Approximate values from a learned model for possibly hypothetical materials (not calculations)

Co₄ZrTa₃N₈ (R3̄m) / ML-r2SCAN / plasma energy ħω_p 2.8 eV
Ta₄TiMo₄C₃ (P4̄m2) / ML-r2SCAN, from the Fermi surface / mean plasma frequency 4.1 eV